Estimated by a model fitted to DFT

| Crystal | Functional | Remark | Separation work [J/m^2] |
|---|---|---|---|
| HfB₂ (112̄0) [P6/mmm]/Ag₂BaGeS₄ (100) [I4̄2m] interface | ML-r2SCAN+rVV10 | this method failed a lab check: work of separation | 1.76 |
| Co (0001) [P6₃/mmc]/TaRuSb (110) [F4̄3m] interface | ML-r2SCAN+rVV10 | this method failed a lab check: work of separation | 3.81 |
| Fm-3m CaO(100) on I4/mmm Ba2PbO4(001) | ML-r2SCAN+rVV10 | - | 0.66 |
| SrTe (100) [Fm3̄m]/Ca₂SnO₄ (010) [Pbam] interface | ML-r2SCAN+rVV10 | - | 0.87 |
| NiMnSb (100) [F4̄3m]/Co (0001) [P6₃/mmc] interface | ML-r2SCAN+rVV10 | - | 3.59 |
| HfW₂ (111) [Fd3̄m]/NbAu₂ (101̄0) [P6/mmm] interface | ML-r2SCAN+rVV10 | - | 5.8 |
| Sb₂Te₂Se (0001) [R3̄m]/TiO₂ (101) [I4₁/amd] interface | ML-r2SCAN+rVV10 | - | 0.26 |
| B₁₃C₂ (0001) [R3̄m]/LaPt₂ (111) [Fd3̄m] interface | ML-r2SCAN+rVV10 | - | 4.16 |
| NiB (111) [Cmcm]/Ru (0001) [P6₃/mmc] interface | ML-r2SCAN+rVV10 | - | 4.48 |
| Pnma Cr3C2(001) on I4/mcm Cr5B3(101) | ML-r2SCAN+rVV10 | - | 5.68 |
| Cu₃Au (100) [Pm3̄m]/LaAlO₃ (101̄4) [R3̄c] interface | ML-r2SCAN+rVV10 | this method failed a lab check: work of separation | 1.22 |
| MgV₂O₆ (001) [C2/m]/ZrO₂ (101) [P4₂/nmc] interface | ML-r2SCAN+rVV10 | - | 1.44 |
| ThTe (111) [Pm3̄m]/In (001) [I4/mmm] interface | ML-r2SCAN+rVV10 | - | 1.86 |
| MgPd (111) [Pm3̄m]/BaF₂ (111) [Fm3̄m] interface | ML-r2SCAN+rVV10 | this method failed a lab check: work of separation | 1.11 |
| YPt₃ (111) [Pm3̄m]/Ti₃O (0001) [P3̄1c] interface | ML-r2SCAN+rVV10 | - | 5.14 |
| ErMg (110) [Pm3̄m]/ZrO₂ (100) [Pca2₁] interface | ML-r2SCAN+rVV10 | this method failed a lab check: work of separation | 2.13 |